# Estimates from a network trained on simulations for materials that may not exist (not calculations)

Within ML-r²SCAN, RhPtZn₄ (Pnma) is found to have an interband ε2 (0.5 eV) of 55. Y₄PdNi₅ (C2/m) was studied in ML-r²SCAN, where its absorption of a small sphere in water (700 to 1350 nm) equals 4.97 μm²/μm³.